tetragonal MgF₂(100)/monoclinic Zn₂V₂O₇(110) junction by ML-r2SCAN+rVV10 with HSE06 band edges -> valence offset (film less substrate) -2.83 eV
cubic ThO₂(111)/hexagonal Li₃P(0001) junction by ML-r2SCAN+rVV10 with HSE06 band edges -> valence offset (film less substrate) -3.41 eV
cubic La₂Sn₂O₇(100)/cubic HfO₂(110) junction by ML-r2SCAN+rVV10 with HSE06 band edges -> valence offset (film less substrate) -0.49 eV
orthorhombic Cu₂HgSiSe₄(010)/hexagonal SrAs(10-10) junction by ML-r2SCAN+rVV10 with HSE06 band edges -> valence offset (film less substrate) -0.75 eV
rhombohedral KSmS₂(10-14)/orthorhombic CaSO₄(100) junction by ML-r2SCAN+rVV10 with HSE06 band edges (remark: 4f levels left out) -> valence offset (film less substrate) 3.09 eV
cubic NaF(100)/cubic Ge(100) junction, coincidence cell 4 by ML-r2SCAN+rVV10 with HSE06 band edges -> valence offset (film less substrate) -5.34 eV
cubic BAs(110)/hexagonal InN(11-20) junction by ML-r2SCAN+rVV10 with HSE06 band edges -> valence offset (film less substrate) 0.99 eV
Pnma YAlO3(110) on P-3m1 ZrS2(0001) by ML-r2SCAN+rVV10 with HSE06 band edges -> valence offset (film less substrate) -0.86 eV
cubic ZnTe(110)/hexagonal BN(0001) junction by ML-r2SCAN+rVV10 with HSE06 band edges -> valence offset (film less substrate) 1.37 eV
trigonal SrMg₂Bi₂(0001)/tetragonal Dy₂O₂Te(101) junction, coincidence cell 2 by ML-r2SCAN+rVV10 with HSE06 band edges (remark: 4f levels left out) -> valence offset (film less substrate) 1.55 eV
monoclinic ZrSe₃(001)/cubic SnTe(111) junction by ML-r2SCAN+rVV10 with HSE06 band edges -> valence offset (film less substrate) -0.99 eV
hexagonal PbI₂(0001)/monoclinic Nb₂O₅(111) junction by ML-r2SCAN+rVV10 with HSE06 band edges -> valence offset (film less substrate) 1.62 eV
hexagonal BeO(10-10)/monoclinic Ag₂ZnSiS₄(010) junction by ML-r2SCAN+rVV10 with HSE06 band edges -> valence offset (film less substrate) -2.44 eV
hexagonal WS₂(0001)/cubic Sc₂O₃(100) junction by ML-r2SCAN+rVV10 with HSE06 band edges -> valence offset (film less substrate) 1.42 eV
cubic MgO(100)/monoclinic ZrS₃(001) junction by ML-r2SCAN+rVV10 with HSE06 band edges -> valence offset (film less substrate) 0.29 eV
rhombohedral LaAlO₃(01-12)/hexagonal AgCoO₂(0001) junction by ML-r2SCAN+rVV10 with HSE06 band edges -> valence offset (film less substrate) -1.08 eV
cubic RbF(100)/hexagonal MoTe₂(0001) junction by ML-r2SCAN+rVV10 with HSE06 band edges -> valence offset (film less substrate) -2.63 eV
tetragonal HfSiO₄(110)/tetragonal InGaAs₂(001) [zincblende (100)] junction by ML-r2SCAN+rVV10 with HSE06 band edges -> valence offset (film less substrate) -5.18 eV
tetragonal SrMoO₄(112)/rhombohedral TeO₃(01-12) junction by ML-r2SCAN+rVV10 with HSE06 band edges -> valence offset (film less substrate) 0.70 eV
R-3m RbHoS2(0001) on F-43m GaN(110) by ML-r2SCAN+rVV10 with HSE06 band edges (remark: 4f levels left out) -> valence offset (film less substrate) 2.60 eV
cubic K₂O(110)/tetragonal SnO₂(110) junction by ML-r2SCAN+rVV10 with HSE06 band edges -> valence offset (film less substrate) 2.36 eV
Pmc21 AlGaN2(100) [wurtzite (11-20)] on Fm-3m Rb2O(111) by ML-r2SCAN+rVV10 with HSE06 band edges -> valence offset (film less substrate) -2.52 eV
cubic Mg₂Si(110)/orthorhombic RbO(011) junction by ML-r2SCAN+rVV10 with HSE06 band edges -> valence offset (film less substrate) 0.39 eV
cubic BaS(100)/cubic Rb₂S(110) junction by ML-r2SCAN+rVV10 with HSE06 band edges -> valence offset (film less substrate) -0.32 eV